Learned estimates of DFT results for real and hypothetical materials

We ran ML-r²SCAN on a (20-1) slab of monoclinic Cs2RbSr3Ta3O12 (#5) and found that its valence band maximum below the vacuum level is 3.45 eV.
When rhombohedral Ba2BiSbO6 (#148) is calculated with ML-r2SCANh (remark: without LO-TO splitting), the highest optical phonon frequency at Γ is 693 cm-1.
We ran ML-r²SCAN on a (321) slab of W5Si3-type Cr5Si3 and found that its WF is 4.41 eV.
When monoclinic BeS3O9 (#9) is calculated with ML-r2SCAN+U and HSE06, the static k value is 4.42.